Approximate values from a learned model for materials that may not exist (not first-principles results).

We ran ML-r²SCAN+rVV10 on C₇H₉N₃F in P2₁/c and found that its effective mass of holes is 7.3 m_0.